Every entry in this file is a machine-learned estimate of what the listed functional would return, not a calculated or measured result. Some random noise has been added.

Turning to the (Ga_{Si}–Co_{Si}) defect complex in Si, the surrogate hybrid DFT (HSE06) complex binding energy (neutral defects, positive = bound) amounts to 0.5 eV.
When tin(100) deposited over a sheet density of 1.0e15 F atoms per cm² on cobalt disilicide (110) (remark: not checked against measurements) is treated with surrogate DFT (r2SCAN), the relaxed work of adhesion is about 0.1 J/m².
Surrogate hybrid DFT (HSE06) | H on Si's site next to interstitial F in zinc-blende SiGe (F-43m, an ordered alloy) | binding energy (positive if they attract) (between neutral defects) | 1.7 eV
What does surrogate DFT (r2SCAN) give for the relaxed work of separation (cost per unit area of detaching the film, with the impurity on the more favourable face) of nickel(111) on tungsten trioxide (010) with 6.3 atoms/nm² of H between them (remark: not checked against measurements)? 0.6 J/m².
As for the Pd_i defect at the boundary between silicon(111) and a film of Zr$_5$Ge$_3$ (remark: an idealized interface), the best-site segregation energy with surrogate DFT (r2SCAN) comes out at -1.66 eV.
The surrogate DFT (r2SCAN) value of the relaxed film-substrate work of separation for a layer of magnesium(0001) on a substrate of calcium fluoride (111) with 1.0e15 atoms/cm² of F sandwiched between them (remark: not checked against measurements) is 0.7 J/m².
Checked the surrogate DFT (r2SCAN) work of separation for the chromium(110)/TiSi-ended pentatitanium trisilicide (10$\bar{1}$1) junction incorporating Cl at an areal density of 13.1 nm^-2 (remark: not checked against measurements) and got about 1.79 J/m².
For copper(001) deposited over B at a coverage of 0.56 ML on palladium silicide (11$\bar{2}$1) (remark: not checked against measurements), the surrogate DFT (r2SCAN) work of separation is about 2.0 J/m².
The table lists the surrogate hybrid DFT (HSE06) E_bind for neutral defects (energy released on pairing) for a substitutional Ru impurity neighboring Hf at an interstitial site in Ge as 1.5 eV.
The surrogate hybrid DFT (HSE06) data give the binding energy (positive if they attract) (between neutral defects) for the Cd-Sc pair (Cd_Si–Sc_Ge) in zincblende Si0.5Ge0.5 (an ordered alloy) as 1.1 eV.
Turning to a vacancy with two As and one Se on neighbouring lattice sites in diamond-cubic germanium (Fd-3m) (remark: all defects neutral), the surrogate hybrid DFT (HSE06) cumulative binding energy amounts to 5.2 eV.
Modelling Fe at an interstitial site at the interface of SiGe(110) with an overlayer of cobalt disilicide (fluorite type) (remark: an idealized interface) with surrogate DFT (r2SCAN), one finds that the segregation energy (energy change on moving the dopant from inside the semiconductor to its most stable interface site) is about -3.5 eV.
Result for Br on Ge's site next to H on Ge's site in zinc-blende SiGe (F-43m, an ordered alloy), surrogate hybrid DFT (HSE06) level, binding energy (positive if they attract) (between neutral defects): about 3.0 eV.
With surrogate DFT (r2SCAN), the relaxed work of separation (impurity left on the energetically preferred surface) for an overlayer of lead(001) on tungsten disilicide (110) with S at a coverage of 1.58 ML at the buried interface (remark: not checked against measurements) is 0.61 J/m².
In the case of a nearest-neighbor Ag<sub>i</sub>–Pt<sub>i</sub> pair in hexagonal La<sub>2</sub>O<sub>3</sub> (No. 164), the binding energy (positive if they attract) (between neutral defects) from surrogate hybrid DFT (HSE06) is about 1.63 eV.
